Surrogate-model predictions

4H-SiC, carbon at a silicon site next to an In_C substitution by ML-HSE06 (remark: shallow levels aren't counted) -> +2/+1 level, VBM-referenced 0.45 eV
α-quartz SiO2, first-neighbour pair formed by a single Re atom replacing Si and one Zn atom in place of a host Si atom by ML-estimated HSE06 (remark: shallow levels aren't counted) -> ε(+2/+1) above the valence band maximum 1.03 eV
monoclinic HfO2 in P21/c, Ca atom occupying a Hf site next to Fe at a Hf site by ML-estimated HSE06 (remark: shallow levels aren't counted) -> transition level above valence band (+1/0) 0.54 eV